{"formula": "Ge/InGaAs (In content 68.75%) grown on GaAs(001)", "xc": "ML-HSE06 + spin-orbit coupling", "remark": "this method failed a lab check", "VBO (first layer − the second layer) [eV]": 0.30}
{"formula": "VNi3 on GaAs(001)", "xc": "ML-r2SCAN meta-GGA", "interface energy [J/m2]": 1.01}
{"formula": "SrHBr", "sg": "P4/nmm", "xc": "ML-HSE06 hybrid DFT", "ε_∞": 3.58}
{"formula": "GaInP2", "sg": "P-4m2", "case": "P on In's site, in the growth that favours it most", "xc": "ML-r2SCAN with HSE06 band edges", "remark": "further charges may be stable", "E_form (E_F at midgap) [eV]": 1.71}
{"formula": "In0.5Ga0.5P/InAs on GaAs(001)", "xc": "ML-HSE06 + spin-orbit coupling", "remark": "this method failed a lab check", "VBO (first layer − the second layer) [eV]": -0.80}
{"formula": "ZnAs2S6", "sg": "C2/c", "case": "Li_Zn defect", "xc": "ML-HSE06 hybrid DFT", "remark": "further charges may be stable", "(0/-) charge transition level above the VBM [eV]": 0.41}
{"formula": "Sc3Rh2Si3", "sg": "Cmcm", "case": "scandium interstitial migration, path: the easiest", "xc": "ML-r2SCAN on a learned potential's paths", "E_m [eV]": 0.83}
{"formula": "BaTiO3/CaSn0.5Ge0.5O3 on NdGaO3(001)", "xc": "an ML model of a dielectric-dependent hybrid + spin-orbit coupling", "remark": "this method failed a lab check", "CBO (second layer − the first layer) [eV]": 0.69}
{"formula": "Y4Zr3BiC5", "sg": "P2/m", "xc": "ML-r2SCAN meta-GGA", "estimated band gap E_g [eV]": 0.00}
{"formula": "crystalline W3TaC4/a-Al2O3 interface, with 7 O/nm² at the interface", "xc": "ML-r2SCAN meta-GGA", "remark": "a learned potential made the glass; this method failed a lab check", "eWF [eV]": 4.67}
{"formula": "crystalline Zr3HfN4/a-Al2O3 interface", "xc": "ML-r2SCAN meta-GGA", "remark": "a learned potential made the glass; this method failed a lab check", "eWF [eV]": 4.02}
{"formula": "AlGaAs (Al content 56.25%)/AlAsP (P content 43.75%) grown on Si(001)", "xc": "ML-HSE06 + spin-orbit coupling", "remark": "this method failed a lab check", "CBO (second layer − the first layer) [eV]": -0.30}
{"formula": "amorphous Ta43Si42Y15 oxynitride with 40% N", "xc": "ML-r2SCAN meta-GGA", "remark": "a learned potential made the glass", "energy of formation [eV atom⁻¹]": -2.23}
{"formula": "La2Ni3/InGaAs2(110) interface", "xc": "ML-r2SCAN meta-GGA", "interface energy [J/m2]": -1.84}
{"formula": "ordered K1.5Li0.5PaS3", "sg": "C2/m", "xc": "ML-r2SCAN+rVV10", "CBM effective mass [m_0]": 10.0}
{"formula": "BaGeF6", "sg": "R-3m", "case": "K_Ba defect", "xc": "ML-r2SCAN with HSE06 band edges", "remark": "further charges may be stable", "(0/-) charge transition level above the VBM [eV]": 1.96}
{"formula": "Mg5ZnO6", "sg": "C2/m", "case": "N_O defect", "xc": "ML-HSE06 hybrid DFT", "remark": "further charges may be stable", "(+/0) charge transition level above the VBM [eV]": 0.93}
{"formula": "TiTaCrNi", "sg": "F-43m", "xc": "ML-r2SCAN meta-GGA", "shear modulus [GPa]": 72}
{"formula": "crystalline W3ScN4/a-ZrO2 interface", "xc": "ML-r2SCAN meta-GGA", "remark": "a learned potential made the glass", "W_sep (unrelaxed) [J/m2]": 2.54}
{"formula": "C6H9BrN2O6S", "sg": "P2_1", "xc": "ML-r2SCAN+rVV10", "effective mass of holes [m_0]": 8.7}
{"formula": "La10H12CuN8O", "sg": "P-1", "xc": "ML-HSE06 hybrid DFT", "estimated band gap E_g [eV]": 1.51}
{"formula": "Al2SiTe(100) surface", "sg": "I-42d", "case": "from the bulk band edges", "xc": "ML-HSE06 hybrid DFT", "IP [eV]": 5.27}
{"formula": "TiTa3Ru4", "sg": "Pm-3m", "xc": "ML-DFT (PBEsol)", "bulk elastic modulus [GPa]": 267}
{"formula": "W(110)/PtSi(210) interface", "xc": "ML-r2SCAN+rVV10", "remark": "this method failed a lab check", "interfacial work of separation [J/m2]": 3.81}
{"formula": "KBeP", "sg": "P6_3/mmc", "case": "temperature: 300", "xc": "ML-r2SCAN meta-GGA", "average lattice thermal conductivity κ_L at 300 K without isotope scattering (Boltzmann transport equation, r2SCAN) [W/m·K]": 15.2}
{"formula": "a-Sr-La-Hf-O (cation ratio Sr:La:Hf = 42:38:20)", "xc": "ML-r2SCAN+rVV10", "remark": "a learned potential made the glass", "formation energy E_f [eV atom⁻¹]": -3.47}
{"formula": "Y3SbO3", "sg": "Pc", "xc": "ML-HSE06 hybrid DFT", "estimated band gap E_g [eV]": 1.08}
{"formula": "Pm-3m CoAl(110)/Fm-3m Au(100) junction", "xc": "ML-r2SCAN+rVV10", "remark": "this method failed a lab check", "interfacial work of separation [J/m2]": 3.17}
{"formula": "ordered Hf0.5Zr0.5Mn2C2", "sg": "Immm", "xc": "ML-r2SCAN meta-GGA", "estimated band gap E_g [eV]": 0.00}
{"formula": "I4_1/amd TbVO4(110)/Fd-3m Ge(100) junction, coincidence cell 2", "xc": "ML-r2SCAN+rVV10", "remark": "this method failed a lab check", "interfacial work of separation [J/m2]": 0.79}
{"formula": "CoVO4", "sg": "Cmcm", "case": "T/K = 300", "xc": "ML-r2SCAN meta-GGA", "isotope-pure lattice thermal conductivity (LTC) [W/m·K]": 34}
{"formula": "ordered HfGe1.5Si0.5", "sg": "C222_1", "case": "Ge/Si site exchange, charge: 0", "xc": "ML-r2SCAN meta-GGA", "total energy change on exchanging the positions of two nearby atoms [eV]": 0.00}